Compound, Space group, Case, Method, Remark, Transition level above valence band (0/-1) [eV]
Ba₂SrO₃, Immm, Pd_Sr center, ML-r2SCAN with HSE06 band edges, further charges may be stable, 2.28
AlGe₄BiTe₇, Cm, V_Al center, ML-DD-RSH-CAM, further charges may be stable, 0.00